Surrogate-model predictions

Within ML-estimated r2SCAN+rVV10, Co₂MnSi(111)/Ca(111) is found to have an interface separation energy of 3.08 J m-2.
a Cu₃Au(111) coating on Ga₂O₃(0001) (corundum type) was studied in ML-estimated r2SCAN+rVV10 (remark: this method failed a lab check: a work of adhesion's change between two substrates), where its work of interfacial separation per unit area equals 1.44 J m-2.
Within ML-estimated r2SCAN+rVV10, SrO(100)/Ca₃WO₆(001) is found to have an interface separation energy of 0.89 J m-2.
CsAuCl₃(112)/Cs₂PbCl₆(110) was studied in ML-estimated r2SCAN+rVV10, where its interface separation energy equals 0.16 J m-2.
PtSn₂(111)/ScAlN₂(010) [wurtzite (10-10)] was studied in ML-estimated r2SCAN+rVV10 (remark: this method failed a lab check: work of separation), where its interface separation energy equals 1.31 J m-2.
Within ML-estimated r2SCAN+rVV10, Im-3m Mo(110) on Pnma SrSnO3(001) (remark: this method failed a lab check: work of separation) is found to have an interface separation energy of 3.11 J m-2.
Within ML-estimated r2SCAN+rVV10, Pd(111) on PbF2(111) (fluorite structure) (remark: this method failed a lab check: a work of adhesion's change between two substrates) is found to have a work of interfacial separation per unit area of 0.9 J m-2.
Pm-3m ScPd3(111) on Pm-3m SrMnO3(111) was studied in ML-estimated r2SCAN+rVV10 (remark: this method failed a lab check: work of separation), where its interface separation energy equals 2.72 J m-2.
Within ML-estimated r2SCAN+rVV10, V₂AlC(0001)/Ta₂O₅(100) (remark: this method failed a lab check: work of separation) is found to have an interface separation energy of 2.72 J m-2.
Within ML-estimated r2SCAN+rVV10, Bi₃Se₄(0001)/BaSiO₃(001) (remark: this method failed a lab check: work of separation) is found to have an interface separation energy of 0.23 J m-2.
Sb₂Te₂Se(0001)/CaIn₂P₂(0001) was studied in ML-estimated r2SCAN+rVV10, where its interface separation energy equals 0.93 J m-2.
fcc Co(110)/Ba₃Nb₂O₈(0001) was studied in ML-estimated r2SCAN+rVV10 (remark: this method failed a lab check: work of separation), where its interface separation energy equals 0.35 J m-2.
Within ML-estimated r2SCAN+rVV10, Na(100)/LiBr(110) (remark: this method failed a lab check: work of separation) is found to have an interface separation energy of 0.24 J m-2.
VP(101̄0)/HfRu(110) was studied in ML-estimated r2SCAN+rVV10, where its interface separation energy equals 3.52 J m-2.
Within ML-estimated r2SCAN+rVV10, Pmmn TaNi3(001) on Fm-3m ScS(100) is found to have an interface separation energy of 2.2 J m-2.
Within ML-estimated r2SCAN+rVV10, BaSnO₃(100)/CuScO₂(112̄2) is found to have an interface separation energy of 2.2 J m-2.
Zn(0001)/ScTe(101̄0) was studied in ML-estimated r2SCAN+rVV10, where its interface separation energy equals 0.47 J m-2.
P63/mcm Zr5Al3C(10-10) on Fm-3m PbF2(110) was studied in ML-estimated r2SCAN+rVV10 (remark: this method failed a lab check: work of separation), where its interface separation energy equals 1.55 J m-2.
a Rh(001) coating on Co2Si-type Ni₂Si(100) was studied in ML-estimated r2SCAN+rVV10 (remark: this method has passed no lab check, and failed one on pairs that react), where its work of interfacial separation per unit area equals 4.39 J m-2.
P21/m NbSe3(10-1) on Fd-3m C(110) was studied in ML-estimated r2SCAN+rVV10 (remark: this method failed a lab check: work of separation), where its interface separation energy equals 0.45 J m-2.
Within ML-estimated r2SCAN+rVV10, Ni₃Si(111)/SiSe₂(010) (remark: this method failed a lab check: work of separation) is found to have an interface separation energy of 0.85 J m-2.
R-3m As(0001) on Pm-3m LaB6(111) was studied in ML-estimated r2SCAN+rVV10, where its interface separation energy equals 0.62 J m-2.
a Ce(111) coating on litharge-type PbO(001) was studied in ML-estimated r2SCAN+rVV10 (remark: this method failed a lab check: a work of adhesion's change between two substrates), where its work of interfacial separation per unit area equals 0.7 J m-2.
an Au(001) coating on FeB-type HfSi(210) was studied in ML-estimated r2SCAN+rVV10 (remark: this method has passed no lab check, and failed one on pairs that react), where its work of interfacial separation per unit area equals 2.75 J m-2.
SrCN₂(011̄2)/ZnAs(010) was studied in ML-estimated r2SCAN+rVV10, where its interface separation energy equals 0.65 J m-2.
I4/mmm In(001) on Pnma P2O5(100) was studied in ML-estimated r2SCAN+rVV10 (remark: this method failed a lab check: work of separation), where its interface separation energy equals 0.24 J m-2.
Within ML-estimated r2SCAN+rVV10, HoS(100)/Ge(100) (remark: this method failed a lab check: work of separation) is found to have an interface separation energy of 1.62 J m-2.
Ta₂C(011̄1)/VB₂(101̄2) was studied in ML-estimated r2SCAN+rVV10, where its interface separation energy equals 4.29 J m-2.
Within ML-estimated r2SCAN+rVV10, PbF₂(111)/BaCu₂Se₂(101) is found to have an interface separation energy of 0.88 J m-2.
Within ML-estimated r2SCAN+rVV10, Co₂Si(001)/MgRh₂O₄(110) (remark: this method failed a lab check: work of separation) is found to have an interface separation energy of 3.33 J m-2.
Within ML-estimated r2SCAN+rVV10, ZnO(112̄0)/CaNb₂O₆(100) is found to have an interface separation energy of 1.22 J m-2.
a Ce(111) coating on TaN(110) (rock salt type) was studied in ML-estimated r2SCAN+rVV10 (remark: this method has passed no lab check, and failed one on pairs that react), where its work of interfacial separation per unit area equals 3.88 J m-2.